ML estimates for known or invented materials (not calculations).

We ran ML-r²SCAN on the a-Al2O3–RuW interface, with 2 interfacial O atoms per nm² (remark: a learned potential made the glass; this method failed a lab check) and found that its effective work function is 4.48 eV. When the a-ZrO2–Al3Cu interface is calculated with ML-r²SCAN (remark: a learned potential made the glass; this method failed a lab check), the effective work function is 3.62 eV. When the a-HfO2–largely disordered HfPt interface, with 2 interfacial O atoms per nm² is calculated with ML-r²SCAN (remark: a learned potential made the glass; this method failed a lab check), the effective work function is 3.65 eV. We ran ML-r²SCAN on the a-HfO2–Zr3Ba interface (remark: a learned potential made the glass; this method failed a lab check) and found that its effective work function is 3.25 eV. We ran ML-r²SCAN on the a-HfO2–crystalline W3Tc interface (remark: a learned potential made the glass; this method failed a lab check) and found that its effective work function is 4.08 eV. We ran ML-r²SCAN on the a-HfO2–NiAu interface (remark: a learned potential made the glass; this method failed a lab check) and found that its effective work function is 4.62 eV. We ran ML-r²SCAN on the a-HfO2–largely disordered Ca3Ti interface (remark: a learned potential made the glass; this method failed a lab check) and found that its effective work function is 3.30 eV. When the a-ZrO2–BaSi interface is calculated with ML-r²SCAN (remark: a learned potential made the glass; this method failed a lab check), the effective work function is 3.56 eV.